Estimated by a model fitted to DFT

1. beta-Ga2O3 [C2/m], Ca on Ga's site next to Mo on Ga's site: ML-HSE E_bind (Fermi level at the host's own trapped hole's level, energy cost of separating the pair) 0.57 eV
2. zincblende boron nitride, nearest-neighbor In_B–F_N pair: surrogate HSE E_bind (neutral defects, energy cost of separating the pair) 2.25 eV
3. cubic BAs [F-43m], Sb on B's site next to interstitial Li: ML-estimated HSE (remark: shallow levels aren't counted) (+2/+3) thermodynamic transition level above the valence band edge 0.51 eV
4. alpha-gallium(III) nitride, nearest-neighbor Y_Ga–Ti_Ga pair: estimated HSE E_bind (Ti_Ga^{+1} + Y_Ga^{0} → (Ti_Ga–Y_Ga)^{+1}, energy cost of separating the pair) 0.17 eV
5. 2H-WS2 [P63/mmc], Li on W's site next to Y on W's site: ML-estimated HSE E_bind (Li_W^{-1} + Y_W^{-1} → (Li_W–Y_W)^{-2}, energy cost of separating the pair) 0.84 eV
6. monoclinic hafnium dioxide [#14], nearest-neighbor Ni_i–N_O pair: surrogate HSE (remark: shallow levels aren't counted) (-1/0) thermodynamic transition level above the valence band edge 3.62 eV
7. 4H-silicon carbide, nearest-neighbor N_i–Sb_Si pair: estimated HSE (remark: shallow levels aren't counted) (+1/+2) thermodynamic transition level above the valence band edge 0.47 eV
8. zincblende gallium(III) arsenide [#216], nearest-neighbor Fe_i–Be_i pair: ML-estimated HSE E_bind (Be_i^{0} + Fe_i^{0} → (Be_i–Fe_i)^{0}, energy cost of separating the pair) 0.49 eV